Estimated by a model fitted to DFT

Compound & Method & Ideal work of separation (W$_{sep}$) [J/m²] \\
\hline
hexagonal SrCuAs (10$\bar{1}$0)/cubic CdS (110) junction & estimated r2SCAN+rVV10 & 0.88 \\
tetragonal YSi$_{2}$ (101)/tetragonal TaP (103) junction & estimated r2SCAN+rVV10 & 2.38 \\